Estimated by a model fitted to DFT

ML-predicted r2SCAN+rVV10 gives MgIn₂S₄ (100) covered by Mo₃Si (100) (remark: this method failed a lab check: work of separation) a separation work of 2.14 J/m2.
ML-predicted r2SCAN+rVV10 gives Cd (0001) covered by Mo (100) a separation work of 2.51 J/m2.
ML-predicted r2SCAN+rVV10 predicts that Zn (10-10) covered by Hf₃Te₂ (001) has a separation work of 0.5 J/m2.
ML-predicted r2SCAN+rVV10 gives Mo₂C (010) covered by Ti₃Se₄ (10-10) a separation work of 2.45 J/m2.
ML-predicted r2SCAN+rVV10 gives CaF₂ (111) covered by SrGa₂Te₄ (010) a separation work of 0.31 J/m2.
ML-predicted r2SCAN+rVV10 predicts that ZrPtGe (100) covered by NbPd₃ (101) has a separation work of 4.15 J/m2.
ML-predicted r2SCAN+rVV10 gives CrB₄ (100) covered by Nb₃Au (110) a separation work of 6 J/m2.
ML-predicted r2SCAN+rVV10 gives TmTl (111) covered by WP₂ (111) a separation work of 2.84 J/m2.